Neural-network predictions for real and hypothetical materials

compound; space group; theory; predicted bandgap [eV]
monoclinic Cu3Ir4O8; P21/c, #14; ML-r2SCAN+U; 0.08
orthorhombic Y2PdMg; Amm2, #38; ML-DFT-r2SCAN; 0.00